Machine-learning estimates, not calculations

baddeleyite-type HfO2, Sn on Hf's site next to interstitial N
functional: ML-estimated HSE06
pair binding energy at total charge +3: 0.56 eV